Surrogate-model predictions

Calculations on Ag at a Hf site paired with Ca substituting for Hf in m-HfO2 with ML-HSE06 yield a complex binding energy, Ag_Hf(0) + Ca_Hf(-2) → Ag_Hf–Ca_Hf(-2) of 1.01 eV.
With ML-HSE06, we obtain for a complex of boron in place of one silicon atom and a F_i interstitial in 4H-SiC (P63mc) a complex binding energy, B_Si(-1) + F_i(+1) → B_Si–F_i(0) of 1.92 eV.